1. CaO$_{28}$Si$_8$TcY$_6$(111) (P1): ML-r²SCAN ionization energy 5.4 eV
2. GaSb covered by a-Si$_{0.7}$Be$_{0.3}$O$_{1.7}$: ML-r2SCAN with hybrid band edges (remark: a learned potential made the glass; this method failed a lab check) electron barrier 3.9 eV
3. SrI2 (P-3m1): ML-r²SCAN electronic permittivity by r2SCAN 3.3
4. ScLaN2 (R-3m), scandium vacancy defect: an ML model of the study of a defect (r2SCAN, against HSE06's band edges) (remark: further charges may be stable) defect's formation energy in mid-gap, under the growth that favours it 4.8 eV
5. Si$_{0.625}$Ge$_{0.3125}$Sn$_{0.0625}$/Th heterojunction, strained to Si$_{0.5}$Ge$_{0.5}$ (001): ML-HSE06 + SOC (remark: this method failed a lab check) electron barrier from the first layer into the second 0.3 eV
6. Ag$_3$As$_3$Mg$_3$O$_{17}$Sr$_8$ (C2/c): ML-r²SCAN hole mass 2.5 m_e
7. C30H48O (P1), interstitial Ga: an ML model of the study of a defect (r2SCAN, against HSE06's band edges) (remark: further charges may be stable) defect's formation energy in mid-gap, under the growth that favours it 3.7 eV
8. barium zinc palladium oxide (BaZnPdO$_4$) (Imma): ML-r²SCAN electron effective mass 1.0 electron masses
9. Ni (001) deposited on KMgF$_3$ (110): ML-r2SCAN+rVV10 with HSE06 band edges electron barrier 3.4 eV
10. titanium zirconium nitride (Ti$_{12}$ZrN$_7$) (R$\bar{3}$), neutral V$_\text{Zr}$, under zirconium-rich conditions: ML-r²SCAN formation energy 4.2 eV
11. VAu$_2$ on ZnO (000$\bar{1}$): ML-r2SCAN with HSE06 band edges (remark: this method failed a lab check) electron barrier 0.4 eV
12. Hf3MnRu2 (P4/mmm): ML-r²SCAN plasma frequency 3.8 eV